orthorhombic intermetallic ThPt(010) surface [Cmcm, no. 63] by ML-r2SCAN meta-GGA => electron work function 2.94 eV
orthorhombic intermetallic AlInNiPd(010) surface [Fmm2, no. 42] by ML-r2SCAN meta-GGA => electron work function 4.51 eV
tetragonal Mn6Al5Si6 (manganese aluminum silicide) [I4/mmm, no. 139], (116) surface by ML-r2SCAN+rVV10 => electron work function 4.52 eV
monoclinic HfTiNb2C4 (hafnium titanium niobium carbide) [P2/m, no. 10], (001) surface by ML-r2SCAN meta-GGA => electron work function 3.30 eV
Hf6Cd3N [Cmc21], (110) surface by ML-r2SCAN meta-GGA => electron work function 3.90 eV
Sc8O3N2 [C2/m], (221) surface by ML-r2SCAN meta-GGA => electron work function 2.89 eV
monoclinic intermetallic NbPd2(101) surface [C2/m, no. 12] by ML-r2SCAN+D4 => electron work function 4.71 eV
tetragonal HfTi4C5 (hafnium titanium carbide) [I4/mmm, no. 139], (001) surface by ML-r2SCAN meta-GGA => electron work function 4.43 eV